crystal, method, unrelaxed W_sep [J m-2]
ML WSSe (Se side down)/IrO2(110), ML-r²SCAN+rVV10, 0.51
ML GaS/PtTe, ML-r²SCAN+rVV10, 0.26
monolayer Bi2Te3 on Ru(0001), ML-r²SCAN+rVV10, 1.90
ML GeSe/Ru(10-11), ML-r²SCAN+rVV10, 3.70
ML WSi2N4/VTe2, ML-r²SCAN+rVV10, 0.29
ML MoSe2/Mo(111), ML-r²SCAN+rVV10, 1.67
monolayer GaTe on TaC(100), ML-r²SCAN+rVV10, 0.56
ML ZrS2/Ta2Se, ML-r²SCAN+rVV10, 0.43